Learned estimates of DFT results for known or invented materials:

When Mg3Fe3O2F10 in C2/m is calculated with ML-r2SCAN+U, the hole mass (along c) is 12.5 m_e. We ran ML-r2SCAN+rVV10 on amorphous HfO2-K2O-TiO2-La2O3 (17.6 mol% K2O, 13.3 mol% TiO2 and 3.6 mol% La2O3, balance HfO2) (remark: a learned potential made the glass) and found that its mean coordination of the cations is 6.24.